{"compound": "AlGaSb2(110)/AuZn interface", "method": "ML-r2SCAN", "specific interface energy γ_i [J m-2]": 0.5}
{"compound": "InGaP2(001)/LaIr5 interface", "method": "ML-r2SCAN", "specific interface energy γ_i [J m-2]": -0.9}